Within ML-r²SCAN with HSE06 band edges, V3Ge on GaN(000-1) (remark: this method failed a lab check) is found to have an E_c − E_F at the interface of 0.9 eV.